Estimates, from a fitted model

Each compound, then its ML-estimated dielectric constant
PbSnSO6 23.0
Hf0.87Y0.13O1.943 23.2
neodymium calcium manganese oxide (Nd0.23Ca0.77MnO3) (Pnma) 28.1
HoFe2O4 19.9
AgCoO1.908Te0.15 10.5
LuTiClO6 12.7
SrTaPO2 41.7
tantalum calcium oxide (Ta2Ca3O8) 18.7